Estimates from a network trained on simulations for real and hypothetical materials (not first-principles results):

- Ge2 Li2 Y1(102) surface (I4/mmm, #139): ML-r2SCAN meta-GGA E_surf 0.95 J/m^2
- C5 Sc2 Ta3(001) surface (C2/m, #12): ML-BEEF-vdW, on RPBE's structures ΔE_OH* (BEEF-vdW) -1.49 eV